formula & space group & method & sunlight absorbed by an opaque piece [%] \\
\hline
Dy$_2$Ni$_4$GaSi & P$\bar{3}$m1 & ML-r²SCAN & 40.0 \\
BaCu$_2$FeSn & P4/nmm & ML-r²SCAN & 44.6 \\
Mn3InSn2 & P6/mmm & ML-r²SCAN & 42.4 \\
TiVIn$_2$ & I4mm & ML-r²SCAN & 47.0 \\
Rh$_2$Ge & Pnma & ML-r²SCAN & 39.5 \\
CaLaCu$_4$ & Immm & ML-r²SCAN & 33.9 \\
Ca$_3$Si$_9$Ag$_2$ & Immm & ML-r²SCAN & 44.8 \\
Mn$_2$Zr$_5$W & I4/mmm & ML-r²SCAN & 38.9 \\
CrPt2Ir & Pna21 & ML-r²SCAN & 30.4 \\
Mg$_3$B$_4$ & Immm & ML-r²SCAN & 35.3 \\
Hf2PdCu16 & R3m & ML-r²SCAN & 31.8 \\
CaNi$_3$Ga$_2$ & P6/mmm & ML-r²SCAN & 36.3 \\
Ta$_7$Mn$_2$Nb$_3$Pd$_2$ & P4/mmm & ML-r²SCAN & 35.8 \\
Y8C3OS4 & R-3m & ML-r²SCAN & 63.3 \\
LaNi$_2$AsN & Cmcm & ML-r²SCAN & 49.2 \\
MgCu$_6$Po & P4/mmm & ML-r²SCAN & 31.4 \\
Zr$_8$Ge$_2$Sb & C2/m & ML-r²SCAN & 43.1 \\
LaPd$_5$Ga$_7$ & Imm2 & ML-r²SCAN & 37.1 \\
Co$_8$Sn$_2$Ir$_{21}$ & P6$_3$/mmc & ML-r²SCAN & 28.9 \\
Mn$_3$Pd$_6$Sn & C2/m & ML-r²SCAN & 39.2 \\
Sc$_4$Ni$_3$Al$_{16}$ & Cm & ML-r²SCAN & 39.9 \\
Hf$_2$IrSi$_2$ & C2/m & ML-r²SCAN & 48.5 \\
Zr9Ga6Cu15SnAu & C2/m & ML-r²SCAN & 44.7 \\
Ba$_8$Ca$_2$Mg$_3$Sn$_{31}$ & Ccce & ML-r²SCAN & 34.5 \\